Surrogate-model predictions

Formula	Method	Remark	W_sep [J/m^2]
P63/mmc ZrNi3(10-10) on P-31c Ti6O(0001)	estimated r²SCAN+rVV10	-	5.11
film of DyH2 (110) (Fm-3m) on NiSi2 (111) (Fm-3m)	estimated r²SCAN+rVV10	-	1.81
Fm-3m Rh(110) on F-43m InAs(110)	estimated r²SCAN+rVV10	this method failed a lab check: work of separation	2.77
film of LaTe (100) (Fm-3m) on Fe3Al2Si3 (001) (P-1)	estimated r²SCAN+rVV10	this method failed a lab check: work of separation	1.92
Pm-3m ScAl3(110) on F-43m Li2AgSb(110)	estimated r²SCAN+rVV10	this method failed a lab check: work of separation	1.48
film of WB (001) (I41/amd) on TbNiSb (110) (F-43m)	estimated r²SCAN+rVV10	this method failed a lab check: work of separation	2.77
film of NdTe (100) (Fm-3m) on PbTe (110) (Fm-3m)	estimated r²SCAN+rVV10	this method failed a lab check: work of separation	0.7
film of Ti2InN (0001) (P63/mmc) on Mo2C (111) (Pbcn)	estimated r²SCAN+rVV10	-	4.46
film of RuO2 (100) (P42/mnm) on Ti5Si3 (10-10) (P63/mcm)	estimated r²SCAN+rVV10	-	5.72
film of TaB (010) (Cmcm) on PdTe (10-10) (P63/mmc)	estimated r²SCAN+rVV10	-	3.52
film of Ta2GaC (0001) (P63/mmc) on Nd (0001) (P63/mmc)	estimated r²SCAN+rVV10	-	3.28
Pnma SrCaGe(001) on P63/mmc MoS2(0001)	estimated r²SCAN+rVV10	-	0.77
film of Cu3Sn (100) (Pmmn) on ScNi2 (111) (Fd-3m)	estimated r²SCAN+rVV10	-	3.49
P42/mnm FeF2(110) on F-43m BP(100)	estimated r²SCAN+rVV10	-	1.18
film of ZrO2 (001) (P42/nmc) on Sr3GeO (010) (Pnma)	estimated r²SCAN+rVV10	-	1.38
Ga (010) coating on Ta2Si (112) (CuAl2 structure)	estimated r²SCAN+rVV10	this method has passed no lab check, and failed one on pairs that react	2.9